Estimates, from a fitted model

Columns: ML-estimated Debye temperature Θ_D [K]; ML-estimated volume per atom [Å³]
Co2YbGe2 is 310, 15.8
Sr0.92La0.08 is 140, 54
Mo4N20Sb is 270, 15.8
Hf2Sm2O7 is 460, 13.5
Ta2H2N3O2 is 370, 10.6
Ir2SnMn is 250, 15.3
Al5Ni2 is 550, 14.2
W4Y2Ce2K2O19 is 360, 13.6
MnPd2Tb (space group Fm-3m) is 200, 18.0
Ru4BiCd3O12 is 410, 11.7
LuSiSe is 280, 22
Ag3In2AlO6 is 340, 13.4
CoTaTe5 is 180, 26
Ga2MgLa2 is 250, 27
Ni2PAu is 230, 12.8
Ti3Al0.34Ga0.66 is 450, 16.6
MoC2.71F0.29 is 710, 9.8
ordered Zn0.5Hg0.5 is 140, 18.9
In2BaSeS is 200, 29
Co0.76Fe1.24CrGa (space group F-43m) is 420, 12.1
Zn0.65Fe0.35O is 440, 11.1
SrB3Mg is 640, 13.8
Mo2GdSi2C (space group P4/mmm) is 400, 15.5
Sn0.6Te0.53Pb0.4Se0.47 is 180, 30
Sc0.25Mg0.75Al3 is 470, 18.1
ScOPt2 is 280, 13.9
Pt3HoS4 is 240, 18.5
Fe2Zn3Si6S18 is 310, 21
Te2Pd3 is 210, 19.8
HfCTaN3 is 460, 10.8
BiCdK is 140, 35
TiPRh is 490, 13.7